Estimated by a model fitted to DFT

1. Cu2CdSiTe4(110) covered by TaS2(0001): ML-predicted r2SCAN+rVV10 (remark: this method failed a lab check: work of separation) ideal work of separation 0.44 J m-2
2. RbTbSe2(0001) covered by Hf(10-11): ML-predicted r2SCAN+rVV10 (remark: this method failed a lab check: work of separation) ideal work of separation 0.4 J m-2
3. MoN(11-20) covered by B13C2(01-12): ML-predicted r2SCAN+rVV10 ideal work of separation 4.89 J m-2
4. AuBr(001) covered by cubic TaN(100): ML-predicted r2SCAN+rVV10 (remark: this method failed a lab check: work of separation) ideal work of separation 0.64 J m-2
5. WC(10-10) covered by ZrSiSe(001): ML-predicted r2SCAN+rVV10 ideal work of separation 0.42 J m-2
6. CuPd(110) bonded to Mo2B(101): ML-predicted r2SCAN+rVV10 (remark: this method has passed no lab check, and failed one on pairs that react) ideal work of separation 4.07 J m-2
7. P63/mmc Cr2AlC(10-10) on I4/mmm Ba2ZrS4(110): ML-predicted r2SCAN+rVV10 (remark: this method failed a lab check: work of separation) ideal work of separation 0.92 J m-2
8. Sb2TeSe2(0001) covered by LaMg3(100): ML-predicted r2SCAN+rVV10 (remark: this method failed a lab check: work of separation) ideal work of separation 1.72 J m-2
9. CoAl(110) bonded to α-cristobalite-structured SiO2(111): ML-predicted r2SCAN+rVV10 (remark: this method failed a lab check: a work of adhesion's change between two substrates) ideal work of separation 1 J m-2
10. Ho2O2Se(0001) covered by Cu2GeTe3(101): ML-predicted r2SCAN+rVV10 (remark: this method failed a lab check: work of separation) ideal work of separation 0.57 J m-2
11. monoclinic BiVO4(11-1) covered by AlTi4N3(0001): ML-predicted r2SCAN+rVV10 (remark: this method failed a lab check: work of separation) ideal work of separation 3.65 J m-2
12. Sn(110) covered by RuB2(100): ML-predicted r2SCAN+rVV10 ideal work of separation 2.07 J m-2
13. P42/mnm ZnF2(100) on Fm-3m Li3Sb(100): ML-predicted r2SCAN+rVV10 ideal work of separation 1.34 J m-2
14. P(010) covered by Bi(0001): ML-predicted r2SCAN+rVV10 (remark: this method failed a lab check: work of separation) ideal work of separation 0.34 J m-2
15. P21/m Pt6Si5(001) on P-3m1 CaO2H2(0001): ML-predicted r2SCAN+rVV10 (remark: this method failed a lab check: work of separation) ideal work of separation 0.51 J m-2
16. NdOCl(001) covered by YbIn(100): ML-predicted r2SCAN+rVV10 (remark: this method failed a lab check: work of separation) ideal work of separation 0.66 J m-2
17. FeP2(001) covered by W5Si3(101): ML-predicted r2SCAN+rVV10 (remark: this method failed a lab check: work of separation) ideal work of separation 4.21 J m-2
18. Pm-3m ScAl3(111) on P63/mmc Pt2B(10-10): ML-predicted r2SCAN+rVV10 ideal work of separation 3.6 J m-2
19. YScO3(001) covered by BaO(100): ML-predicted r2SCAN+rVV10 ideal work of separation 0.9 J m-2
20. Y2GeO5(10-1) covered by hexagonal CdSe(10-10): ML-predicted r2SCAN+rVV10 ideal work of separation 0.68 J m-2
21. P-43m Cu3TaSe4(100) on P-1 HfZrO4(001) [baddeleyite (001)]: ML-predicted r2SCAN+rVV10 ideal work of separation 0.63 J m-2
22. Ni(001) bonded to Ga-terminated Ti2GaC(0001): ML-predicted r2SCAN+rVV10 (remark: this method has passed no lab check, and failed one on pairs that react) ideal work of separation 4.39 J m-2
23. Nb4O5(201) covered by hexagonal Co(0001): ML-predicted r2SCAN+rVV10 ideal work of separation 2.76 J m-2
24. Pt(100) covered by Cr(100): ML-predicted r2SCAN+rVV10 ideal work of separation 5.04 J m-2